Values estimated by a neural network for known or invented materials

Compound & Space group & System & Functional & Remark & Result \\
\hline
ZnGeN$_{2}$ (zinc germanium nitride) & #119 & (100) facet & ML-r2SCAN meta-GGA & - & ionization potential 5.56 eV \\
Zr in Mo at 450 K & - & - & ML-r2SCAN meta-GGA & - & free energy of grain boundary segregation -0.66 eV \\
amorphous SiO$_{2}$/HfO$_{2}$ with a mixed-oxide dipole layer (50% Al, 50% Y) & - & - & ML-r2SCAN meta-GGA & a learned potential made the glass; this method failed a lab check; the HfO2 is largely crystalline & V$_{t}$ shift -0.171 V \\
ZnAlPS & #33 & - & ML-r2SCAN and r2SCAN+rVV10 & - & ion-clamped dielectric constant 6.37 \\
Al$_{8}$Ga$_{4}$As$_{9}$P$_{3}$ & #215 & - & ML-HSE06 hybrid DFT & - & formation enthalpy -0.58 eV/atom \\
VSH3 & P21/c & - & ML-r2SCAN+U & - & effective mass of a hole (m*$_{h}$) 4.0 m_0 \\
Sb$_{2}$S$_{3}$(100) [Pnma] on top of BaF$_{2}$(110) [Fm$\bar{3}$m], coincidence cell 2 & - & - & ML-r2SCAN+rVV10 & this method failed a lab check & work of separation 0.25 J m-2 \\
Sr$_{3}$MgO$_{4}$ & #47 & - & ML-r2SCAN+U & - & predicted E$_{g}$ 3.36 eV \\
64Al$_{2}$O$_{3}$-32Bi$_{2}$O$_{3}$-4Ta$_{2}$O$_{5}$ glass (mol%) & - & - & ML-r2SCAN+rVV10 & a learned potential made the glass & density (d) 5.72 g cm⁻³ \\
ML antimonene contacted by NiSi$_{2}$(111) & - & - & ML-r2SCAN+rVV10 with HSE06 band edges & this method failed a lab check & E$_{c}$ − E$_{F}$ at the interface 0.89 eV \\
Ni$_{5}$Ru$_{3}$ & #229 & - & ML-r2SCAN meta-GGA & - & bulk modulus B 248 GPa \\
amorphous Si15Ge5Se68Te12 & - & - & ML-r2SCAN+rVV10 & a learned potential made the glass & energy of formation from the elements -0.18 eV/atom \\
InBi$_{2}$S$_{4}$(01$\bar{1}$2) slab & #166 & - & ML-RPBE & - & COOH adsorption energy using the revised PBE functional of Hammer, Hansen and Nørskov -0.08 eV \\
InSb/CdTe$_{0.9375}$S$_{0.0625}$ interface, (001) orientation, at the in-plane lattice constant of GaSb & - & - & ML-HSE06 with spin–orbit coupling & this method failed a lab check & CBO (second layer − the first layer) 0.20 eV \\
ML h-BN contacted by Td-WTe$_{2}$ & - & - & ML-r2SCAN+rVV10 with HSE06 band edges & this method failed a lab check & E$_{c}$ − E$_{F}$ at the interface 3.49 eV \\
amorphous C27Te24S49 & - & - & ML-r2SCAN+rVV10 & a learned potential made the glass & energy of formation from the elements -0.06 eV/atom \\